Surrogate-model predictions for possibly hypothetical materials:

Calculations on RbAg2F5 (space group C2/c, No. 15) with ML-hybrid DFT (HSE06) yield an electronic permittivity of 3.60.
Calculations on aluminum(111) deposited on CdZnTe2(001) [zincblende (100)], coincidence cell 3 with ML-r2SCAN+rVV10 with HSE06 band edges (remark: this method failed a lab check) yield an electron barrier of 0.81 eV.
Calculations on distrontium germanide (Sr2Ge) (space group Pnma, No. 62) (at 300 K) with ML-DFT (r2SCAN) yield an isotopically pure lattice thermal conductivity of 1.18 W/(m K).
Calculations on Mg3ScCdPSe6 (space group Pbcm, No. 57) with ML-DFT (r2SCAN) yield a static dielectric constant of 17.2.
With ML-DFT (r2SCAN), we obtain for EuAlWO6 (space group Pna2_1, No. 33) an electronic permittivity by r2SCAN of 4.95.
Calculations on NbTePbOx glass (Nb:Te:Pb = 53:41:6) with ML-r2SCAN with HSE06's shift (remark: a learned potential made the glass; this method failed a lab check) yield a predicted Tauc gap of 3.73 eV.
With ML-PBEsol+SOC, we obtain for BaMg2 (space group P63/mmc) a resistivity at 300 K of 71 μΩ cm.
With ML-r2SCAN+rVV10 with HSE06 band edges, we obtain for a germanium selenide (001)/yttrium tantalate (010) (C2/c) heterostructure a valence offset (film less substrate) of 3.50 eV.
Calculations on the (101) facet of manganese(II) sulfide (MnS) (space group P4/nmm, No. 129) (from the bulk band edges) with ML-hybrid DFT (HSE06) yield an ionization potential of 6.36 eV.
Calculations on W(110) on SrO(110) (rock salt structure) with ML-r2SCAN+rVV10 with HSE06 band edges yield an electron barrier of 0.79 eV.
Calculations on a dilute Pt impurity in molybdenum (Mo) (space group Im-3m, No. 229) with ML-DFT (r2SCAN) yield a heat of solution from its element of 0.33 eV.
With ML-r2SCAN+rVV10, we obtain for SrSb2Ir4Os (space group P-1) a predicted band gap of 0.00 eV.